# Output of a DFT surrogate (not calculations)

ML-PBEsol+U run on MgW2O4 in #227 finished: intensity of the strongest infrared line = 2419 km/mol
ML-r2SCAN+rVV10 and r2SCAN run on CaAs2O4 in #5 finished: intensity of the strongest infrared line = 849 km/mol
ML-r2SCAN run on ZnGa2Se2Te2 in #5 finished: intensity of the strongest infrared line = 267 km/mol
ML-r2SCAN run on AgNiAsO4 in #82 finished: intensity of the strongest infrared line = 1248 km/mol
ML-r2SCAN run on NaBeP in #129 finished: intensity of the strongest infrared line = 1029 km/mol
ML-r2SCAN run on BaAl4O7 in Pc finished: intensity of the strongest infrared line = 765 km/mol
ML-r2SCAN+U and PBEsol+U run on V4SiSe4Te4 in #3 finished: intensity of the strongest infrared line = 276 km/mol
ML-PBEsol+U run on Ag2HfF6 in #14 finished: intensity of the strongest infrared line = 416 km/mol
ML-r2SCAN run on C7H15NO4 in #1 finished: intensity of the strongest infrared line = 1640 km/mol
ML-PBEsol+U run on Ba3CaRhO6 in #167 finished: intensity of the strongest infrared line = 2018 km/mol
ML-r2SCAN run on KH4F5 in #88 finished: intensity of the strongest infrared line = 5228 km/mol
ML-r2SCAN+rVV10 and r2SCAN run on Be3Tl2Se3S2O5 in P1 finished: intensity of the strongest infrared line = 1661 km/mol
ML-r2SCAN+rVV10 and r2SCAN run on AlH24C14N3 in #15 finished: intensity of the strongest infrared line = 782 km/mol
ML-r2SCAN and HSE06 run on BaLaY3Si3O13 in #4 finished: intensity of the strongest infrared line = 1629 km/mol
ML-r2SCAN+U and HSE06 run on LiMg2O6 in #12 finished: intensity of the strongest infrared line = 773 km/mol
ML-r2SCAN+U run on CoGaWO6 in #102 finished: intensity of the strongest infrared line = 2496 km/mol
ML-r2SCAN run on MnUO4 in #60 finished: intensity of the strongest infrared line = 1246 km/mol
ML-r2SCAN run on BaSr4O5 in P-3m1 finished: intensity of the strongest infrared line = 2991 km/mol
ML-r2SCAN+U and PBEsol+U run on Ra3Mn2CdF11 in #186 finished: intensity of the strongest infrared line = 843 km/mol
ML-PBEsol+U run on Bi2Cu2O5 in #55 finished: intensity of the strongest infrared line = 1213 km/mol
ML-r2SCAN run on KP4N7 in Pnma finished: intensity of the strongest infrared line = 3710 km/mol
ML-r2SCAN+rVV10 and r2SCAN run on MgHg3S4 in #215 finished: intensity of the strongest infrared line = 1524 km/mol
ML-r2SCAN run on Mn3BeIn15B2Se24S4 in #216 finished: intensity of the strongest infrared line = 2376 km/mol
ML-r2SCAN run on GaO2 in #12 finished: intensity of the strongest infrared line = 511 km/mol